Surrogate-model predictions

With surrogate HSE06, we obtain for diffusion of the C_{O}-v_{O} complex in tin(IV) oxide [P42/mnm] (rutile, q=+2) a migration barrier of 2.17 eV.
Calculations on a defect pair of the Cr interstitial and C substituting for O in monoclinic hafnium dioxide [P21/c] with surrogate HSE06 (remark: shallow levels aren't counted) yield a charge-state transition level (2+/4+) referenced to the VBM of 2.17 eV.
With surrogate HSE06, we obtain for As on N's site next to Zr on Al's site in wurtzite AlN [P63mc] (remark: shallow levels aren't counted) a charge-state transition level (0/+) referenced to the VBM of 4.31 eV.
With ML-predicted HSE06, we obtain for a defect pair of the Cu interstitial and Li substituting for La in rhombohedral perovskite lanthanum aluminum oxide (remark: shallow levels aren't counted) a charge-state transition level (-/0) referenced to the VBM of 2.87 eV.
With estimated HSE06, we obtain for a defect pair of an O self-interstitial and C substituting for O in bixbyite indium sesquioxide [Ia-3] (remark: shallow levels aren't counted) a charge-state transition level (2+/4+) referenced to the VBM of 1.83 eV.
Calculations on Ti_{i} diffusion in zinc monoxide [P63mc] (wurtzite, q=+3) with estimated HSE06 yield a migration barrier of 1.29 eV.
Calculations on a defect pair of the Mn interstitial and Mo substituting for Zr in monoclinic zirconium oxide [P21/c] with ML-predicted HSE06 (remark: shallow levels aren't counted) yield a charge-state transition level (3+/4+) under the CBM of 3.14 eV.
With estimated HSE06, we obtain for a defect pair of a missing Ga atom and Sb substituting for Ga in zincblende gallium monoarsenide (remark: shallow levels aren't counted) a charge-state transition level (-/0) referenced to the VBM of 0.28 eV.
Calculations on He_{i} diffusion in aluminium arsenide [F-43m] (zinc-blende, q=+2) with estimated r2SCAN yield a migration barrier of 1 eV.
Calculations on diffusion of the Cu_{C}-v_{C} complex in carborundum [P63mc] (4H, q=-1) with ML-estimated r2SCAN yield a migration barrier of 4.53 eV.
With ML-predicted r2SCAN, we obtain for La migration by the interstitial mechanism in GaSb [F-43m] (zinc-blende, charge +3) a migration barrier of 1.3 eV.
With ML-estimated HSE06, we obtain for a defect pair of Zn substituting for Zr and Sc substituting for Zr in hafnium zirconate [Pc] (compositionally ordered alloy) a binding energy of the complex ((Sc_{Zr}-Zn_{Zr})^{3-} formed from Sc_{Zr}^{-} + Zn_{Zr}^{2-}, energy cost of separating the pair) of -0.22 eV.
Calculations on a defect pair of Zn substituting for Sr and Sc substituting for Ti in tetragonal strontium titanium oxide [I4/mcm] with estimated HSE06 (remark: shallow levels aren't counted) yield a charge-state transition level (3-/-) referenced to the VBM of 3.38 eV.
Calculations on a defect pair of the Fe interstitial and a substitutional As atom in carbon [Fd-3m] with ML-estimated HSE06 (remark: shallow levels aren't counted) yield a charge-state transition level (-/0) under the CBM of 0.64 eV.
With ML-HSE06, we obtain for a defect pair of the K interstitial and a missing F atom in calcium difluoride [Fm-3m] a binding energy of the complex ((v_{F}-K_{i})^{0} formed from v_{F}^{-} + K_{i}^{+}, energy cost of separating the pair) of 1.59 eV.
Calculations on a defect pair of the Mn interstitial and Bi substituting for Si in zincblende SiGe (compositionally ordered alloy) with ML-HSE06 yield a binding energy of the complex (Fermi energy at mid-gap, energy cost of separating the pair) of -0.03 eV.
With ML-HSE06, we obtain for a defect pair of Sn substituting for Y and B substituting for Y in cubic yttrium(III) oxide a binding energy of the complex ((B_{Y}-Sn_{Y})^{2+} formed from B_{Y}^{+} + Sn_{Y}^{+}, energy cost of separating the pair) of 0.44 eV.
Calculations on a defect pair of the O interstitial and a substitutional Ru atom in diamond cubic elemental silicon with surrogate HSE06 yield a binding energy of the complex ((Ru_{Si}-O_{i})^{0} formed from Ru_{Si}^{0} + O_{i}^{0}, energy cost of separating the pair) of 0.44 eV.
With ML-HSE06, we obtain for Ta on Al's site next to Ti on Al's site in alpha-Al2O3 [R-3c] a binding energy of the complex (neutral pair from neutral constituents, energy cost of separating the pair) of 1.16 eV.
Calculations on a defect pair of a Ga self-interstitial and a missing N atom in wurtzite gallium mononitride [P63mc] with ML-HSE06 (remark: shallow levels aren't counted) yield a charge-state transition level (+/2+) referenced to the VBM of 2.4 eV.
With estimated r2SCAN, we obtain for diffusion of the W_{Ru}-v_{Ru} complex in elemental ruthenium [P63/mmc] (hcp) a migration barrier of 2.41 eV.
Calculations on a defect pair of a Si-on-N antisite and In substituting for Si in β-trisilicon tetranitride [P63/m] with ML-HSE06 (remark: shallow levels aren't counted) yield a charge-state transition level (0/+) referenced to the VBM of 2.14 eV.
With ML-estimated HSE06, we obtain for a defect pair of an O self-interstitial and the C interstitial in beta-gallia [C2/m] (remark: shallow levels aren't counted) a charge-state transition level (0/2+) referenced to the VBM of 2.09 eV.
Calculations on a defect pair of the Ni interstitial and Zn substituting for Ga in cubic gallium monophosphide with estimated HSE06 yield a binding energy of the complex (Fermi energy at the conduction band edge, energy cost of separating the pair) of 0.18 eV.
Calculations on Na on La's site next to Re on La's site in hexagonal La2O3 [P-3m1] with estimated HSE06 (remark: shallow levels aren't counted) yield a charge-state transition level (2-/-) referenced to the VBM of 4.06 eV.
With ML-predicted HSE06, we obtain for a defect pair of the Li interstitial and C substituting for P in cubic indium monophosphide [F-43m] a binding energy of the complex (neutral pair from neutral constituents, energy cost of separating the pair) of 1.76 eV.
With estimated HSE06, we obtain for Mo migration by the interstitial mechanism in GeO2 [P3121] (α-quartz, charge +3) a migration barrier of 1.07 eV.
With ML-estimated HSE06, we obtain for a defect pair of the Na interstitial and a substitutional S atom in diamond-cubic germanium (remark: shallow levels aren't counted) a charge-state transition level (-/+) referenced to the VBM of 0.72 eV.
With estimated HSE06, we obtain for a defect pair of I substituting for N and F substituting for O in sinoite (disilicon dinitride oxide) (remark: shallow levels aren't counted) a charge-state transition level (+/3+) referenced to the VBM of 2.27 eV.
With ML-HSE06, we obtain for a defect pair of the Ni interstitial and Ca substituting for Cu in cuprite dicopper oxide a binding energy of the complex ((Ca_{Cu}-Ni_{i})^{-} formed from Ca_{Cu}^{-} + Ni_{i}^{0}, energy cost of separating the pair) of 0.4 eV.
Calculations on a defect pair of Nb substituting for Si and Al substituting for Si in quartz (silicon(IV) oxide) [P3221] with ML-HSE06 (remark: shallow levels aren't counted) yield a charge-state transition level (0/+) referenced to the VBM of 0.5 eV.
Calculations on a defect pair of Te substituting for O and P substituting for Ce in fluorite cerium(IV) oxide with ML-HSE06 (remark: shallow levels aren't counted) yield a charge-state transition level (3+/5+) referenced to the VBM of 1.06 eV.